# Values estimated by a neural network for real and hypothetical materials

| Compound | Symmetry | System | Functional | Defect formation energy E_form of a closely spaced antisite pair [eV] |
|---|---|---|---|---|
| LaOs4B4 | P42/n | B and Os on each other's sites, charge: 0 | ML-DFT-r2SCAN | 3.6 |